These calculated values have been blurred a little, so none is exact

crystal & space group & system & functional & result \\
\hline
hexagonal La$_2$O$_3$ & - & Si$_{La}$–Sr$_{La}$ complex & approximate HSE06 & transition level above valence band (0/-2) 4.63 eV \\
beta-Ga2O3 & C2/m & N on O's site next to Zr on Ga's site & approximate HSE06 & transition level above valence band (+2/+1) 1.49 eV \\